Estimates for ideal, clean interfaces

cubic HfN(100)/orthorhombic Ag$_2$GeO$_3$(001) was studied in ML-r2SCAN+rVV10 (remark: this method failed a lab check: work of separation), where its interface separation energy equals 2.43 J m-2.